Estimated by a model fitted to DFT

ML-estimated HSE06 hybrid DFT predicts that O on C's site next to Se on C's site in 3C-SiC in F-43m has an association energy (O_C^{×} + Se_C^{••} ⇌ (O_C-Se_C)^{••}, positive = bound) of 1.02 eV.

ML-predicted HSE06 hybrid DFT predicts that an iron interstitial defect neighboring a vanadium interstitial defect in monoclinic hafnia in P21/c has an association energy (Fermi energy at mid-gap, positive = bound) of -0.12 eV.